Values estimated by a neural network for known or invented materials.

Compound  Theory  Remark  Result
amorphous Si82Sr18 oxide  ML-r²SCAN  a learned potential made the glass  predicted band gap Eg including band-tail states 4.4 eV
hexagonal MnTe(0001) contacted by hexagonal WC(10-10)  ML-r2SCAN+rVV10 with HSE06 band edges  this method failed a lab check  n-SBH 0.9 eV